The (10-1) surface of AgIn2AsS2 in Cc (from the bulk band edges) was studied in ML-DFT-HSE06, where its E_vac − E_VBM equals 5.76 eV.
Within ML-DFT-r2SCAN, Sn in Ti at 400 K is found to have a free energy of grain boundary segregation of -0.24 eV.
Cr₇Mo₃IO₂₅ in Pmmn was studied in ML-r2SCAN+U+rVV10 and HSE06, where its ε_inf equals 4.85.
Mg₄AgRh in C2/m was studied in ML-DFT-r2SCAN, where its E_f equals -0.27 eV per atom.
Within ML-DFT-r2SCAN, BiGeSe₄ in P3 is found to have a high-frequency dielectric constant ε_∞ (r2SCAN) of 9.5.
ZnGa₄Sb₄Se in R3m was studied in ML-DFT-r2SCAN, where its ε_inf equals 13.1.
Within ML-r2SCAN+rVV10, YAu₃S₃ in P2/c is found to have a modulus of rigidity (G) of 14.4 GPa.
Within ML-DFT-r2SCAN, Hf₃WN₆ in P222₁ is found to have a modulus of rigidity (G) of 104 GPa.